Neural-network predictions (not simulated directly):

We ran ML-r2SCAN+rVV10 with HSE06 band edges on H at an interstitial site (Hᵢ) in Zr₃Sn₂Se₈ [No. 12] (at the chemical potential limit most favorable to the defect) (remark: further charges may be stable) and found that its energy of defect formation with the Fermi level at the gap centre is 1.12 eV.
We ran ML-r2SCAN with HSE06 band edges on Al replacing Ca (Al(Ca)) in SrCa₅O₆ [No. 12] (at the chemical potential limit most favorable to the defect) (remark: further charges may be stable) and found that its energy of defect formation with the Fermi level at the gap centre is 0.17 eV.
We ran an ML model of the study of a defect (r2SCAN, against HSE06's band edges) on H at an interstitial site (Hᵢ) in MgW₂O₇ [No. 14] (remark: further charges may be stable) and found that its ΔEf of the defect at midgap under optimal growth conditions for its formation is -0.05 eV.
When Ga replacing O (Ga(O)) in Ag₂CuAsO₄ [No. 1] (at the chemical potential limit most favorable to the defect) is calculated with ML-r2SCAN with HSE06 band edges (remark: further charges may be stable), the energy of defect formation with the Fermi level at the gap centre is 3.90 eV.
When Se replacing Sb (Se(Sb)) in Zr₂Co₂GaSb [No. 122] (at the chemical potential limit most favorable to the defect) is calculated with ML-r2SCAN with HSE06 band edges (remark: further charges may be stable), the energy of defect formation with the Fermi level at the gap centre is 0.83 eV.
We ran an ML model of the study of a defect (r2SCAN+rVV10, against HSE06's band edges) on As replacing O (As(O)) in ScIC₃O₃ [No. 141] (remark: further charges may be stable) and found that its ΔEf of the defect at midgap under optimal growth conditions for its formation is 2.86 eV.
We ran ML-r2SCAN+rVV10 with HSE06 band edges on a Ge vacancy (V(Ge)) in GeAg₂SiS₄ [No. 20] (at the chemical potential limit most favorable to the defect) (remark: further charges may be stable) and found that its energy of defect formation with the Fermi level at the gap centre is 0.45 eV.
We ran ML-r2SCAN+rVV10 with HSE06 band edges on a Ba vacancy (V(Ba)) in BaAl₂Se₄ [No. 70] (at the chemical potential limit most favorable to the defect) (remark: further charges may be stable) and found that its energy of defect formation with the Fermi level at the gap centre is 0.30 eV.
When In replacing W (In(W)) in NaW₂O₅(AsO₄) [No. 19] (at the chemical potential limit most favorable to the defect) is calculated with ML-r2SCAN with HSE06 band edges (remark: further charges may be stable), the energy of defect formation with the Fermi level at the gap centre is 3.88 eV.
We ran ML-r2SCAN with HSE06 band edges on a Ge vacancy (V(Ge)) in Na₂CaGeO₄ [No. 121] (at the chemical potential limit most favorable to the defect) (remark: further charges may be stable) and found that its energy of defect formation with the Fermi level at the gap centre is 5.11 eV.
When the O self-interstitial (Oᵢ) in Ga₃O₃(VO₄) [No. 160] (at the chemical potential limit most favorable to the defect) is calculated with ML-r2SCAN with HSE06 band edges (remark: further charges may be stable), the energy of defect formation with the Fermi level at the gap centre is 3.03 eV.
When interstitial H in Rb2Ni3S4 [P63/mmc] (in the growth that favours it most) is calculated with ML-r2SCAN+rVV10 with HSE06 band edges (remark: further charges may be stable), the energy of defect formation with the Fermi level at the gap centre is 1.57 eV.
When the Mg self-interstitial (Mgᵢ) in Ba₆Mg₂ZnO₉ [No. 102] is calculated with an ML model of the study of a defect (r2SCAN, against HSE06's band edges) (remark: further charges may be stable), the ΔEf of the defect at midgap under optimal growth conditions for its formation is 1.26 eV.
We ran ML-r2SCAN with HSE06 band edges on Eu replacing In (Eu(In)) in InTaO₄ (indium tantalate) [No. 13] (at the chemical potential limit most favorable to the defect) (remark: further charges may be stable) and found that its energy of defect formation with the Fermi level at the gap centre is 0.56 eV.
We ran an ML model of the study of a defect (r2SCAN+rVV10, against HSE06's band edges) on N on Ge's site in MgGeSb2 [I-42d] (remark: further charges may be stable) and found that its ΔEf of the defect at midgap under optimal growth conditions for its formation is 2.97 eV.
We ran ML-r2SCAN+rVV10 with HSE06 band edges on K vacancy in KLiZnS2 [I-4m2] (in the growth that favours it most) (remark: further charges may be stable) and found that its energy of defect formation with the Fermi level at the gap centre is 0.02 eV.
When H at an interstitial site (Hᵢ) in BaCa(CO₃)₂ (barium calcium carbonate) [No. 11] (at the chemical potential limit most favorable to the defect) is calculated with ML-r2SCAN with HSE06 band edges (remark: further charges may be stable), the energy of defect formation with the Fermi level at the gap centre is 1.90 eV.
When an O vacancy (V(O)) in PaO(BO₃) [No. 38] (at the chemical potential limit most favorable to the defect) is calculated with ML-r2SCAN with HSE06 band edges (remark: further charges may be stable), the energy of defect formation with the Fermi level at the gap centre is -0.05 eV.
When Gd replacing In (Gd(In)) in In₂SnO₅ [No. 63] (at the chemical potential limit most favorable to the defect) is calculated with ML-r2SCAN with HSE06 band edges (remark: further charges may be stable), the energy of defect formation with the Fermi level at the gap centre is 0.12 eV.
When interstitial H in Ba3Ca2Zr4O13 [I4mm] (in the growth that favours it most) is calculated with ML-r2SCAN with HSE06 band edges (remark: further charges may be stable), the energy of defect formation with the Fermi level at the gap centre is 0.52 eV.
When Y replacing Sn (Y(Sn)) in SnO₂ (tin dioxide) [No. 136] is calculated with an ML model of the study of a defect (r2SCAN, against HSE06's band edges, with one trapped carrier's self-interaction removed) (remark: further charges may be stable), the ΔEf of the defect at midgap under optimal growth conditions for its formation is 2.13 eV.
When S vacancy in MgY2S4 [Fd-3m] (in the growth that favours it most) is calculated with ML-r2SCAN with HSE06 band edges (remark: further charges may be stable), the energy of defect formation with the Fermi level at the gap centre is 0.31 eV.
We ran ML-r2SCAN+rVV10 with HSE06 band edges on F replacing S (F(S)) in MoS₂ (molybdenum disulfide) [No. 194] (at the chemical potential limit most favorable to the defect) (remark: further charges may be stable) and found that its energy of defect formation with the Fermi level at the gap centre is 1.38 eV.
We ran ML-r2SCAN with HSE06 band edges on F on S's site in Y2ZnS4 [Pnma] (in the growth that favours it most) (remark: further charges may be stable) and found that its energy of defect formation with the Fermi level at the gap centre is 0.54 eV.
We ran ML-r2SCAN with HSE06 band edges on a Be vacancy (V(Be)) in Be₅Cd₂Hg₃Te₆O₄ [No. 4] (at the chemical potential limit most favorable to the defect) (remark: further charges may be stable) and found that its energy of defect formation with the Fermi level at the gap centre is 1.11 eV.
When a B-on-Sn antisite (B(Sn)) in RaSn(BO₃)₂ [No. 148] (at the chemical potential limit most favorable to the defect) is calculated with ML-r2SCAN with HSE06 band edges (remark: further charges may be stable), the energy of defect formation with the Fermi level at the gap centre is 1.84 eV.
When Si at a substitutional site (Si(P)) in P (phosphorus) [No. 64] (at the chemical potential limit most favorable to the defect) is calculated with ML-r2SCAN+rVV10 with HSE06 band edges (remark: further charges may be stable), the energy of defect formation with the Fermi level at the gap centre is 0.98 eV.
When F at an interstitial site (Fᵢ) in MgCa₂Te₃ [No. 9] is calculated with an ML model of the study of a defect (r2SCAN+rVV10, against HSE06's band edges) (remark: further charges may be stable), the ΔEf of the defect at midgap under optimal growth conditions for its formation is 0.76 eV.
When vanadium replacing Bi in BiOCl (bismuth oxychloride) [No. 129] (at the chemical potential limit most favorable to the defect) is calculated with ML-r2SCAN+rVV10 with HSE06 band edges (remark: further charges may be stable), the energy of defect formation with the Fermi level at the gap centre is 1.34 eV.
We ran ML-r2SCAN+rVV10 with HSE06 band edges on a Si-on-S antisite (Si(S)) in Rb₂SiS₃ [No. 2] (at the chemical potential limit most favorable to the defect) (remark: further charges may be stable) and found that its energy of defect formation with the Fermi level at the gap centre is 2.64 eV.
We ran ML-r2SCAN with HSE06 band edges on Lu vacancy in Lu3Au3Sb4 [I-43d] (in the growth that favours it most) (remark: further charges may be stable) and found that its energy of defect formation with the Fermi level at the gap centre is 1.11 eV.
When Li at an interstitial site (Liᵢ) in As₂In₂SeS₃ [No. 5] is calculated with an ML model of the study of a defect (r2SCAN, against HSE06's band edges) (remark: further charges may be stable), the ΔEf of the defect at midgap under optimal growth conditions for its formation is 0.47 eV.